Estimates for ideal, clean interfaces

trigonal Ag2F(10-10)/B3 AlSb(110) junction
functional: surrogate r²SCAN+rVV10
remark: this method failed a lab check: work of separation
interfacial work of separation: 1.28 J m-2

cubic VN(100)/CdI2-type PdTe2(0001) junction
functional: surrogate r²SCAN+rVV10
interfacial work of separation: 0.97 J m-2

Rh(001) on NbO(110) (niobium monoxide structure)
functional: surrogate r²SCAN+rVV10
remark: this method has passed no lab check, and failed one on pairs that react
interfacial work of separation: 4.06 J m-2

Pm-3n Nb3Te(110) on Fm-3m Au(110)
functional: surrogate r²SCAN+rVV10
interfacial work of separation: 4.2 J m-2

hexagonal Zr(0001)/rhombohedral Sb(01-15) junction
functional: surrogate r²SCAN+rVV10
interfacial work of separation: 2.46 J m-2

tetragonal Ta2B(001)/cubic CsF(100) junction
functional: surrogate r²SCAN+rVV10
remark: this method failed a lab check: work of separation
interfacial work of separation: 0.58 J m-2

rutile-type RuO2(100)/trigonal GeO2(10-11) junction
functional: surrogate r²SCAN+rVV10
remark: this method failed a lab check: work of separation
interfacial work of separation: 1.62 J m-2

body-centered cubic Mo(100)/orthorhombic Nb2B3(111) junction
functional: surrogate r²SCAN+rVV10
interfacial work of separation: 4.63 J m-2